# Surrogate-model predictions for real and hypothetical materials (not calculations)

ML-HSE06 with spin–orbit coupling gives the AlxGa1−xSb (x = 0.875)–GaSb heterointerface, coherently strained to (001)-oriented GaSb (remark: this method failed a lab check) a conduction band offset (GaSb relative to Al0.875Ga0.125Sb) of -0.43 eV.
ML-HSE06 with spin–orbit coupling gives the In0.25Ga0.75As0.1875Sb0.8125–InP heterointerface, coherently strained to (001)-oriented GaSb (remark: this method failed a lab check) a conduction band offset (InP relative to In0.25Ga0.75As0.1875Sb0.8125) of -0.13 eV.
ML-HSE06 with spin–orbit coupling gives the Ge–GaAs0.125P0.625Sb0.25 heterointerface, coherently strained to (001)-oriented Ge (remark: this method failed a lab check) a conduction band offset (GaAs0.125P0.625Sb0.25 relative to Ge) of 0.24 eV.
ML-HSE06 with spin–orbit coupling gives the AlSb–GaAs1−xSbx (x = 0.625) heterointerface, coherently strained to (001)-oriented GaSb (remark: this method failed a lab check) a conduction band offset (GaAs0.375Sb0.625 relative to AlSb) of -0.83 eV.
ML-HSE06 with spin–orbit coupling gives the In0.375Ga0.625As0.3125P0.6875–AlAs1−xSbx (x = 0.25) heterointerface, coherently strained to (001)-oriented AlAs0.75P0.25 (remark: this method failed a lab check) a conduction band offset (AlAs0.75Sb0.25 relative to In0.375Ga0.625As0.3125P0.6875) of -0.10 eV.
ML-HSE06 with spin–orbit coupling predicts that the AlxGa1−xAs (x = 0.5625)–InxAl1−xAs (x = 0.25) heterointerface, coherently strained to (110)-oriented GaAs (remark: this method failed a lab check) has a conduction band offset (In0.25Al0.75As relative to Al0.5625Ga0.4375As) of -0.25 eV.
ML-HSE06 with spin–orbit coupling predicts that In0.4375Al0.5625As0.75Sb0.25/CdS0.75Se0.25 on GaAs(001) (remark: this method failed a lab check) has a conduction band offset (CdS0.75Se0.25 relative to In0.4375Al0.5625As0.75Sb0.25) of -0.79 eV.
ML-HSE06 with spin–orbit coupling gives the GaAs1−xSbx (x = 0.75)–InxGa1−xP (x = 0.875) heterointerface, coherently strained to (001)-oriented AlSb (remark: this method failed a lab check) a conduction band offset (In0.875Ga0.125P relative to GaAs0.25Sb0.75) of -0.11 eV.
ML-HSE06 with spin–orbit coupling predicts that the InxGa1−xAs (x = 0.6875)–GaAs1−xSbx (x = 0.5625) heterointerface, coherently strained to (001)-oriented InP (remark: this method failed a lab check) has a conduction band offset (GaAs0.4375Sb0.5625 relative to In0.6875Ga0.3125As) of 0.60 eV.
ML-HSE06 with spin–orbit coupling gives the In0.5Ga0.5As0.9375P0.0625–InxAl1−xP (x = 0.375) heterointerface, coherently strained to (001)-oriented InP (remark: this method failed a lab check) a conduction band offset (In0.375Al0.625P relative to In0.5Ga0.5As0.9375P0.0625) of 0.50 eV.
ML-HSE06 with spin–orbit coupling gives the GaAs1−xSbx (x = 0.9375)–AlxGa1−xAs (x = 0.3125) heterointerface, coherently strained to (001)-oriented Al0.9375Ga0.0625As (remark: this method failed a lab check) a conduction band offset (Al0.3125Ga0.6875As relative to GaAs0.0625Sb0.9375) of 0.03 eV.
ML-HSE06 with spin–orbit coupling gives the In0.5Al0.1875Ga0.3125As–Al0.375Ga0.625As0.375Sb0.625 heterointerface, coherently strained to (001)-oriented InP (remark: this method failed a lab check) a conduction band offset (Al0.375Ga0.625As0.375Sb0.625 relative to In0.5Al0.1875Ga0.3125As) of 0.73 eV.
ML-HSE06 with spin–orbit coupling gives the MgS0.75Se0.0625Te0.1875–AlAs1−xPx (x = 0.4375) heterointerface, coherently strained to (001)-oriented InP (remark: this method failed a lab check) a conduction band offset (AlAs0.5625P0.4375 relative to MgS0.75Se0.0625Te0.1875) of -0.57 eV.
ML-HSE06 with spin–orbit coupling gives the Si1−xGex (x = 0.09375)–Si0.1875Ge0.6875Sn0.125 heterointerface, coherently strained to (001)-oriented Si0.6875Ge0.3125 (remark: this method failed a lab check) a conduction band offset (Si0.1875Ge0.6875Sn0.125 relative to Si0.90625Ge0.09375) of 0.33 eV.
ML-HSE06 with spin–orbit coupling predicts that InAs0.0625P0.9375/AlAs0.25Sb0.75 on InP(001) (remark: this method failed a lab check) has a conduction band offset (AlAs0.25Sb0.75 relative to InAs0.0625P0.9375) of 0.63 eV.
ML-HSE06 with spin–orbit coupling predicts that the InxGa1−xP (x = 0.9375)–CdS1−xSex (x = 0.25) heterointerface, coherently strained to (001)-oriented InP (remark: this method failed a lab check) has a conduction band offset (CdS0.75Se0.25 relative to In0.9375Ga0.0625P) of -0.23 eV.